Machine-learning estimates, not calculations

Within surrogate hybrid DFT (HSE06), W on B's site next to interstitial Cl in BN (space group F-43m) is found to have a pairing energy (W_B^+ + Cl_i^0 ⇌ (W_B-Cl_i)^+, isolated defects minus complex) of 1.72 eV.

Within ML-hybrid DFT (HSE06), As on Si's site next to B on Si's site in α-quartz SiO2 (space group P3221) is found to have a pairing energy (As_Si^+ + B_Si^- ⇌ (As_Si-B_Si)^0, isolated defects minus complex) of 1.44 eV.

A complex of tantalum at the tungsten position and oxygen at the selenium position in 2H-tungsten(IV) selenide (space group P6_3/mmc) was studied in ML-hybrid DFT (HSE06), where its pairing energy (O_Se^0 + Ta_W^- + h⁺ ⇌ (O_Se-Ta_W)^0, isolated defects minus complex) equals 0.34 eV.

Within ML-predicted hybrid DFT (HSE06), a complex of interstitial potassium and interstitial carbon in monoclinic gallium sesquioxide is found to have a pairing energy (E_F at the CBM, isolated defects minus complex) of 0.4 eV.

Within ML-estimated hybrid DFT (HSE06), a complex of interstitial beryllium and magnesium at the aluminum position in AlN (aluminium nitride) is found to have a pairing energy (Mg_Al^- + Be_i^2+ ⇌ (Mg_Al-Be_i)^+, isolated defects minus complex) of 1.62 eV.

Within ML-predicted hybrid DFT (HSE06), interstitial F next to interstitial Ga in wurtzite GaN (space group P63mc) is found to have a pairing energy (F_i^- + Ga_i^3+ ⇌ (F_i-Ga_i)^2+, isolated defects minus complex) of 2.25 eV.

A complex of interstitial iron and fluorine at the oxygen position in m-hafnium(IV) oxide was studied in ML-estimated hybrid DFT (HSE06), where its pairing energy (F_O^+ + Fe_i^3+ ⇌ (F_O-Fe_i)^4+, isolated defects minus complex) equals -0.66 eV.

A complex of interstitial beryllium and copper at the aluminum position in alpha-aluminum(III) oxide was studied in surrogate hybrid DFT (HSE06), where its pairing energy (Cu_Al^2- + Be_i^0 ⇌ (Cu_Al-Be_i)^2-, isolated defects minus complex) equals 0.75 eV.